Ba0.5Pb0.5HfO3/BiInO3 on SrTiO3(001)
functional: an ML model of a dielectric-dependent hybrid+SOC
remark: this method failed a lab check
conduction band offset ΔE_c (positive if lower in Ba₀.₅Pb₀.₅HfO₃): -0.09 eV

junction between AgNbO₃ and KTa₀.₅Nb₀.₅O₃, strained to SrZr₀.₂₅Ti₀.₇₅O₃ (001)
functional: an ML model of a dielectric-dependent hybrid+SOC
remark: this method failed a lab check
conduction band offset ΔE_c (positive if lower in AgNbO₃): 0.27 eV

junction between β-(Al₀.₇₅In₀.₂₅)₂O₃ and β-Al₀.₅In₀.₂₅Ga₁.₂₅O₃, strained to β-Al₀.₂₅Ga₁.₇₅O₃ (010)
functional: an ML model of a dielectric-dependent hybrid+SOC
remark: this method failed a lab check
conduction band offset ΔE_c (positive if lower in β-Al₁.₅In₀.₅O₃): -0.58 eV

junction between β-Al₀.₇₅In₀.₂₅GaO₃ and β-Al₀.₇₅In₀.₅Ga₀.₇₅O₃, strained to β-Al₀.₅Ga₁.₅O₃ (010)
functional: an ML model of a dielectric-dependent hybrid+SOC
remark: this method failed a lab check
conduction band offset ΔE_c (positive if lower in β-Al₀.₇₅In₀.₂₅GaO₃): -0.61 eV

junction between PbSnO₃ and PbZrO₃, strained to GdScO₃ (001)
functional: an ML model of a dielectric-dependent hybrid+SOC
remark: this method failed a lab check
conduction band offset ΔE_c (positive if lower in PbSnO₃): 0.49 eV

junction between β-Ga₂O₃ and β-AlGaO₃, strained to β-Al₀.₂₅In₀.₂₅Ga₁.₅O₃ (010)
functional: an ML model of a dielectric-dependent hybrid+SOC
remark: this method failed a lab check
conduction band offset ΔE_c (positive if lower in β-Ga₂O₃): 1.04 eV

junction between AgTa₀.₂₅Nb₀.₇₅O₃ and LaScO₃, strained to BiSc₀.₅In₀.₅O₃ (001)
functional: an ML model of a dielectric-dependent hybrid+SOC
remark: this method failed a lab check
conduction band offset ΔE_c (positive if lower in AgTa₀.₂₅Nb₀.₇₅O₃): 2.94 eV

junction between Ba₀.₅Sr₀.₅ZrO₃ and CaSnO₃, strained to AgNbO₃ (001)
functional: an ML model of a dielectric-dependent hybrid+SOC
remark: this method failed a lab check
conduction band offset ΔE_c (positive if lower in Ba₀.₅Sr₀.₅ZrO₃): -0.88 eV

junction between LaScO₃ and SrSnO₃, strained to SrHf₀.₅Sn₀.₅O₃ (001)
functional: an ML model of a dielectric-dependent hybrid+SOC
remark: this method failed a lab check
conduction band offset ΔE_c (positive if lower in LaScO₃): -2.64 eV

PbHfO3/AgNbO3 on LSAT(001)
functional: an ML model of a dielectric-dependent hybrid+SOC
remark: this method failed a lab check
conduction band offset ΔE_c (positive if lower in PbHfO₃): -0.98 eV

junction between β-AlIn₀.₅Ga₀.₅O₃ and β-AlGaO₃, strained to β-Al₀.₅Ga₁.₅O₃ (001)
functional: an ML model of a dielectric-dependent hybrid+SOC
remark: this method failed a lab check
conduction band offset ΔE_c (positive if lower in β-AlIn₀.₅Ga₀.₅O₃): 0.85 eV

junction between β-Al₁.₂₅In₀.₂₅Ga₀.₅O₃ and β-(In₀.₁₂₅Ga₀.₈₇₅)₂O₃, strained to β-Al₀.₂₅Ga₁.₇₅O₃ (010)
functional: an ML model of a dielectric-dependent hybrid+SOC
remark: this method failed a lab check
conduction band offset ΔE_c (positive if lower in β-Al₁.₂₅In₀.₂₅Ga₀.₅O₃): -0.99 eV

junction between β-Al₀.₅In₀.₂₅Ga₁.₂₅O₃ and β-(Al₀.₂₅Ga₀.₇₅)₂O₃, strained to β-Al₁.₅In₀.₂₅Ga₀.₂₅O₃ (001)
functional: an ML model of a dielectric-dependent hybrid+SOC
remark: this method failed a lab check
conduction band offset ΔE_c (positive if lower in β-Al₀.₅In₀.₂₅Ga₁.₂₅O₃): 0.24 eV

junction between KNb₀.₇₅Sb₀.₂₅O₃ and KNbO₃, strained to PbZr₀.₂₅Ti₀.₇₅O₃ (001)
functional: an ML model of a dielectric-dependent hybrid+SOC
remark: this method failed a lab check
conduction band offset ΔE_c (positive if lower in KNb₀.₇₅Sb₀.₂₅O₃): -0.10 eV

KTa0.75Nb0.25O3/SrGeO3 on AgTa0.25Sb0.75O3(001)
functional: an ML model of a dielectric-dependent hybrid+SOC
remark: this method failed a lab check
conduction band offset ΔE_c (positive if lower in KTa₀.₇₅Nb₀.₂₅O₃): -1.08 eV

junction between Ca₀.₅Pb₀.₅GeO₃ and K₀.₅Ag₀.₅SbO₃, strained to SrTiO₃ (001)
functional: an ML model of a dielectric-dependent hybrid+SOC
remark: this method failed a lab check
conduction band offset ΔE_c (positive if lower in Ca₀.₅Pb₀.₅GeO₃): -0.84 eV

Y0.5Bi0.5ScO3/Ca0.5Pb0.5SnO3 on KTa0.75Nb0.25O3(001)
functional: an ML model of a dielectric-dependent hybrid+SOC
remark: this method failed a lab check
conduction band offset ΔE_c (positive if lower in Y₀.₅Bi₀.₅ScO₃): -1.09 eV

junction between NaTa₀.₂₅Nb₀.₇₅O₃ and SrZrO₃, strained to BiGa₀.₇₅In₀.₂₅O₃ (001)
functional: an ML model of a dielectric-dependent hybrid+SOC
remark: this method failed a lab check
conduction band offset ΔE_c (positive if lower in NaTa₀.₂₅Nb₀.₇₅O₃): 2.04 eV

junction between Ba₀.₅Pb₀.₅Ti₀.₇₅Ge₀.₂₅O₃ and PbHf₀.₅Ge₀.₅O₃, strained to SrTiO₃ (001)
functional: an ML model of a dielectric-dependent hybrid+SOC
remark: this method failed a lab check
conduction band offset ΔE_c (positive if lower in Ba₀.₅Pb₀.₅Ti₀.₇₅Ge₀.₂₅O₃): 0.45 eV

β-Al0.75Lu1.25O3/β-Al1.5Ga0.5O3 on β-Al0.5Ga1.5O3(001)
functional: an ML model of a dielectric-dependent hybrid+SOC
remark: this method failed a lab check
conduction band offset ΔE_c (positive if lower in β-Al₀.₇₅Lu₁.₂₅O₃): -0.49 eV

junction between LaAlO₃ and NaSbO₃, strained to CaZrS₃ (001)
functional: an ML model of a dielectric-dependent hybrid+SOC
remark: this method failed a lab check
conduction band offset ΔE_c (positive if lower in LaAlO₃): -2.80 eV

junction between PbZr₀.₇₅Ti₀.₂₅O₃ and KNbO₃, strained to SrSnO₃ (001)
functional: an ML model of a dielectric-dependent hybrid+SOC
remark: this method failed a lab check
conduction band offset ΔE_c (positive if lower in PbZr₀.₇₅Ti₀.₂₅O₃): -1.11 eV

junction between β-(Al₀.₃₇₅Ga₀.₆₂₅)₂O₃ and β-Al₁.₅In₀.₂₅Ga₀.₂₅O₃, strained to β-Al₀.₂₅Ga₁.₇₅O₃ (010)
functional: an ML model of a dielectric-dependent hybrid+SOC
remark: this method failed a lab check
conduction band offset ΔE_c (positive if lower in β-Al₀.₇₅Ga₁.₂₅O₃): 0.18 eV

junction between LaInO₃ and SrHfO₃, strained to LaGaO₃ (001)
functional: an ML model of a dielectric-dependent hybrid+SOC
remark: this method failed a lab check
conduction band offset ΔE_c (positive if lower in LaInO₃): 0.64 eV